Machine-learning estimates, not calculations

According to surrogate HSE06, Ba on Hf's site next to C on Hf's site in monoclinic HfO2 has a binding energy at E_F = mid-gap of 1.63 eV.
According to estimated HSE06, the nearest-neighbour pair of a single Cu interstitial and a single Si vacancy in 3C-SiC has a binding energy (positive if they attract) (between neutral defects) of 3.85 eV.
At the estimated HSE06 level, the C interstitial and a single Zn atom replacing Zr on neighbouring sites in monoclinic ZrO2 in P21/c (remark: shallow levels aren't counted) shows a -1/-2 ionization level above the VBM of 3.72 eV.
At the ML-HSE06 level, substitutional indium on the aluminum sublattice paired with a tin atom occupying an aluminum site in alpha-Al2O3 in R-3c shows an energy lowering upon pairing, In_Al(0) + Sn_Al(-1) → In_Al–Sn_Al(-1) of 0.24 eV.